Rough figures, taken from calculations and perturbed at random.

The approximate r²SCAN+rVV10 with HSE06 band edges prediction for the conduction-band edge of MoSeS above that of ZrSeS of MoSeS on ZrSeS is about 0.45 eV.
Turning to a substitutional silicon impurity at the gallium site paired with a substitutional calcium impurity at the gallium site (Si_Ga–Ca_Ga) in wurtzite gallium mononitride (P6₃mc), the approximate HSE (+1/0) level relative to the valence band maximum amounts to about 0.42 eV.
In the approximate PBE0 description of a zinc vacancy defect paired with a substitutional sodium impurity at the zinc site (Vac_Zn–Na_Zn) in wurtzite zinc monoxide (P6₃mc) (remark: the host may rearrange around Na_Zn–v_Zn(0)), the (0/-2) level relative to the valence band maximum is 1.88 eV.
For substitutional As on Ge or Si sites at the Si₀.₅Ge₀.₅/Si(001) interface (1.69·10¹⁴ at./cm²) (remark: the alloy is an ordered stand-in), the relative energy E_rel at the germanium site in the 1st atomic plane of Si₀.₅Ge₀.₅ (main interface site taken as zero) expected from approximate r²SCAN is 0.03 eV.
As for substitutional Sn on Ge or Si sites at the Si₀.₇₅Ge₀.₂₅/Si(110) interface (0.6·10¹⁴ at./cm²) (remark: the alloy is an ordered stand-in), the segregation energy E_seg from the Si₀.₇₅Ge₀.₂₅ interior with approximate r²SCAN comes out at about -0.02 eV.
Property: (-1/-3) level relative to the valence band maximum; system: an oxygen interstitial paired with a substitutional carbon impurity at the nitrogen site (Oᵢ–C_N) in β-trisilicon tetranitride (P6₃/m) (remark: the host may rearrange around C_N–O_i(-3)); approximate PBE0 value: about 4.41 eV.
Next is 1L-LaOCl/1L-WSSe (remark: this method failed a lab check: barrier for holes), where approximate r²SCAN+rVV10 with HSE06 band edges puts the valence-band edge of WSSe above that of LaOCl at 2.97 eV.
Within the approximate HSE approximation, the Em (3D) for interstitial calcium (Caᵢ) diffusion in Y₂O₃ (yttrium sesquioxide) (Ia-3, bixbyite, +2 charge state) takes the value 1.82 eV.
Evaluating the (0/-2) level's depth below the conduction band minimum for a lithium interstitial paired with a substitutional nitrogen impurity at the oxygen site (Liᵢ–N_O) in alpha-quartz silicon(IV) oxide (P3₂21) (remark: the host may rearrange around N_O–Li_i(-2); some electrons of N_O–Li_i(-2) may be the host's own) with approximate HSE gives about 0.6 eV.
The work per unit area to separate the interface without relaxation obtained with approximate r²SCAN for MgNb on a-SiO₂ (remark: a learned potential made the glass) is about 1.53 J/m2.
